Calculated results with some random noise added

Crystal, Space group, System, Functional, Remark, Result
HfZrO4, "Pc, No. 7", "substitutional F on the O site complexed with substitutional W on the Hf site, alloy in an ordered configuration", approximate hybrid DFT (HSE06), some electrons of F_O–W_Hf(-2) may be the host's own; some electrons of W_Hf(-3) may be the host's own, "binding energy E_b (F_{O}^+ + W_{Hf}^3- -> (F_{O}-W_{Hf})^2-, energy cost of separating the pair) 1.3 eV"
wurtzite AlN, P63mc, Be on Al's site next to C on N's site, approximate hybrid DFT (HSE06), -, "binding energy E_b (Be_{Al}^0 + C_{N}^0 -> (Be_{Al}-C_{N})^0, energy cost of separating the pair) 1.3 eV"
GaN, -, substitutional As on the N site complexed with substitutional Cd on the Ga site, approximate hybrid DFT (HSE06), As_N–Cd_Ga can rearrange into a lower defect, (+/0) thermodynamic transition level above the valence band edge 0.25 eV
alpha-quartz GeO2, -, substitutional F on the O site complexed with substitutional F on the O site, approximate hybrid DFT (HSE06), -, (0/2-) thermodynamic transition level above the valence band edge 5.76 eV
monoclinic Ga2O3, -, substitutional N on the O site complexed with interstitial H, approximate hybrid DFT (HSE06), -, (2+/0) thermodynamic transition level above the valence band edge 1.64 eV
rhombohedral perovskite LaAlO3, -, substitutional Ca on the La site complexed with substitutional Si on the Al site, approximate hybrid DFT (HSE06), -, "binding energy E_b (Ca_{La}^- + Si_{Al}^+ -> (Ca_{La}-Si_{Al})^0, energy cost of separating the pair) 0.09 eV"
bixbyite In2O3, Ia-3, Ti on In's site next to a vacancy of In, approximate hybrid DFT (HSE06), the host may rearrange around Ti_In–v_In(+1), (+/2-) thermodynamic transition level above the valence band edge 2.03 eV
Y2O3, Ia-3, "Ga migration by the interstitial mechanism, bixbyite, charge +1", approximate hybrid DFT (HSE06), -, migration barrier for 3D percolation 0.41 eV